Learned estimates of DFT results for possibly hypothetical materials (not simulated directly)

## W3Te2Se4 (P-6m2), Nb on W's site, in the growth that favours it most
ML-r2SCAN+rVV10 with HSE06 band edges results
remark: further charges may be stable
formation energy with the Fermi level at midgap: -0.3 eV

## ZrO2 (Pca21), Ga on Zr's site
an ML model of the study of a defect (r2SCAN, against HSE06's band edges) results
remark: further charges may be stable
E_form (mid-gap Fermi level, growth conditions favoring the defect): 0.7 eV

## Al₄As₃P (P-43m, #215), Hf substituting for Al, in the growth that favours it most
ML-r2SCAN+rVV10 with HSE06 band edges results
remark: further charges may be stable
formation energy with the Fermi level at midgap: 1.9 eV

## Ge₃SiO₈ (P3₂, #145), Cl substituting for O, in the growth that favours it most
ML-r2SCAN with HSE06 band edges results
remark: further charges may be stable
formation energy with the Fermi level at midgap: 1.0 eV

## Zn₂Si₂AsP₃ (C2, #5), Si vacancy, in the growth that favours it most
ML-r2SCAN with HSE06 band edges results
remark: further charges may be stable
formation energy with the Fermi level at midgap: 2.4 eV

## Ba₂SrAs₄ (Fdd2, #43), Se substituting for As, in the growth that favours it most
ML-r2SCAN+rVV10 with HSE06 band edges results
remark: further charges may be stable
formation energy with the Fermi level at midgap: 1.0 eV

## wurtz-stannite Ag₂CdSnS₄, Cu substituting for Ag
an ML model of the study of a defect (r2SCAN, against HSE06's band edges, with one trapped carrier's self-interaction removed) results
remark: further charges may be stable
E_form (mid-gap Fermi level, growth conditions favoring the defect): 0.1 eV

## BiSb3Te6 (R-3m), Nd on Bi's site, in the growth that favours it most
ML-r2SCAN+rVV10 with HSE06 band edges results
remark: further charges may be stable
formation energy with the Fermi level at midgap: 0.4 eV

## ZnSn₂O₅ (Cmcm, #63), F substituting for O, in the growth that favours it most
ML-r2SCAN with HSE06 band edges results
remark: further charges may be stable
formation energy with the Fermi level at midgap: -1.0 eV

## Zn₂HfO₄ (C2/m, #12), interstitial F atom
an ML model of the study of a defect (r2SCAN, against HSE06's band edges) results
remark: further charges may be stable
E_form (mid-gap Fermi level, growth conditions favoring the defect): 1.1 eV

## SrTaF₇ (P2₁/m, #11), La substituting for Sr, in the growth that favours it most
ML-r2SCAN with HSE06 band edges results
remark: further charges may be stable
formation energy with the Fermi level at midgap: -2.1 eV

## strontium imide (Pnma, #62), Tb substituting for Sr, in the growth that favours it most
ML-r2SCAN with HSE06 band edges results
remark: further charges may be stable
formation energy with the Fermi level at midgap: 0.5 eV